Surrogate-model predictions

1. α-quartz SiO2, complex of a Sc_Si substitution and a vacant Si site: estimated HSE06 binding energy (positive if they attract) (between neutral defects) 2.88 eV
2. wurtzite GaN, nearest-neighbor pair of an extra, interstitial oxygen atom and magnesium replacing a gallium atom: ML-HSE06 (remark: shallow levels aren't counted) transition level above valence band (0/-1) 1.19 eV
3. TiO2 in I41/amd, I_i [+1], anatase: surrogate r2SCAN migration enthalpy 1.08 eV
4. β-Si3N4, Al_Si-Ta_Si complex: ML-HSE06 (remark: shallow levels aren't counted) -1/-2 level relative to the VBM 5.08 eV
5. InGaZnO4 in P2/m, Sc on the In sublattice as a nearest neighbour of the V_O defect, an ordered alloy: ML-HSE06 (remark: shallow levels aren't counted) transition level above valence band (+2/0) 2.64 eV
6. In2O3 in Ia-3, vacancy-assisted Ni on In sites (with V_In) [-2], bixbyite: ML-HSE06 hopping barrier for long-range diffusion 2.15 eV
7. Hf0.5Zr0.5O2 in hafnia's polar orthorhombic form, with Hf and Zr in alternate (001) planes, nearest-neighbor pair of interstitial Cu and La at a Zr site: ML-estimated HSE06 complex binding energy with E_F at mid-gap 0.33 eV
8. tetragonal ZrO2, mobile interstitial Ru, q = +1: surrogate HSE06 migration enthalpy 2.23 eV
9. SiC, Zr_i carrying total charge +1, 3C: ML-HSE06 long-range migration barrier 2 eV
10. B1 MgO, 1NN complex of the Re-on-Mg substitution with Sr occupying one Mg site: ML-HSE06 energy released by the reaction Re_Mg(+2) + Sr_Mg(0) → Re_Mg–Sr_Mg(+2) 0.09 eV
11. CaF2 in Fm-3m, germanium on the calcium site paired with silicon substituting for calcium: ML-predicted HSE06 (remark: shallow levels aren't counted) thermodynamic charge transition level (+2/0) from the valence band 6.12 eV
12. α-Al2O3 in R-3c, Be_Al-Ca_Al complex: ML-estimated HSE06 (remark: shallow levels aren't counted) transition level above valence band (+2/+1) 0.28 eV
13. c-Si, Cr on Si's site next to Sb on Si's site: ML-HSE06 binding energy in the neutral charge state 0.37 eV
14. zinc-blende AlAs in F-43m, complex of Ga at an Al site and Ti substituting for Al: estimated HSE06 charge-neutral pair binding energy 0.03 eV
15. B4 ZnO, defect pair of a vanadium interstitial and an Al atom occupying a Zn lattice site: surrogate HSE06 hybrid DFT (remark: shallow levels aren't counted) (4+/3+) thermodynamic transition level above the valence band edge 0.8 eV
16. β-Ga2O3, complex of an Y atom occupying a Ga site and a Na interstitial: ML-HSE06 Fermi-level-dependent binding energy at the host's own trapped hole's level 0.08 eV